Bi4AlS2 in Cmcm / ML-r2SCAN+rVV10 / mean interband ε2 from 800 to 2500 nm: 18
Ba12La6CuSn3Rh2 in Cmmm / ML-r2SCAN meta-GGA / mean interband ε2 from 800 to 2500 nm: 24
TiPdGe in Pnma / ML-r2SCAN meta-GGA / mean interband ε2 from 800 to 2500 nm: 41
Nb3Ge9PPt4 in P-6 / ML-r2SCAN meta-GGA / mean interband ε2 from 800 to 2500 nm: 34